Values estimated by a neural network for materials that may not exist.

We ran ML-DFT-r2SCAN on Hf2 Nd2 S7 in Pca2<sub>1</sub> and found that its r2SCAN-BTE orientationally averaged lattice thermal conductivity at 300 K in the isotopically pure limit is 2.0 W/mK.